These calculated values have been blurred a little, so none is exact.

For the junction between KNbO3 and PbHfO3, coherently strained to (001)-oriented KNbO3 (remark: this method failed a lab check: barrier for electrons), we find the approximate dielectric-dependent hybrid + SOC conduction band offset (second layer relative to the first layer) to be 1.20 eV.
With approximate HSE06 + SOC, the conduction band offset (second layer relative to the first layer) for Al0.0625Ga0.9375N/In0.0625Al0.9375N on GaN(0001) is 1.0 eV.
Evaluating the conduction band offset (second layer relative to the first layer) for the junction between Al0.5625Ga0.4375As and AlAs0.375P0.625, coherently strained to (001)-oriented GaAs with approximate HSE06 + SOC gives about -0.47 eV.
Approximate HSE06 + SOC predicts the conduction band offset (second layer relative to the first layer) for the junction between Zn0.8125Cd0.0625Mg0.125S0.0625Se0.9375 and MgS, coherently strained to (001)-oriented MgS to be about 0.60 eV.
Using approximate HSE06 + SOC, we find that the conduction band offset (second layer relative to the first layer) for the junction between Si0.59375Ge0.40625 and Si, coherently strained to (001)-oriented Si0.5Ge0.5 is -0.3 eV.
The value we adopt for the approximate HSE06 + SOC conduction band offset (second layer relative to the first layer) of the junction between ZnSe0.5625Te0.4375 and Zn0.0625Cd0.9375S0.8125Se0.1875, coherently strained to (001)-oriented InP is about -0.77 eV.
Note that the approximate HSE06 + SOC conduction band offset (second layer relative to the first layer) for InP/GaP0.375Sb0.625 on InP(001) is 0.60 eV.
